Neural-network predictions for materials that may not exist (not calculations)

ML-DFT-r2SCAN gives Pd5NiNb6 (No. 65) a spin polarization of the current of 2 %. ML-r²SCAN+rVV10 predicts that Zr5CuAlTe2 (Cmc21) has a spin polarization of the current of 11 %. ML-r²SCAN+rVV10 predicts that MoV3Te8 (No. 6) has a spin polarization of the current of -14 %. ML-DFT-r2SCAN gives PdGd2N3 (No. 71) a spin polarization of the current of -4 %. ML-r²SCAN+U gives RuMn3Cu3GdO12 (No. 148) a spin polarization of the current of 100 %. ML-DFT-r2SCAN predicts that Mo2Y5 (No. 63) has a spin polarization of the current of 1 %. ML-DFT-r2SCAN predicts that CoMnGe2 (No. 123) has a spin polarization of the current of 23 %. ML-DFT-r2SCAN predicts that SbY3Ru (P-1) has a spin polarization of the current of 6 %.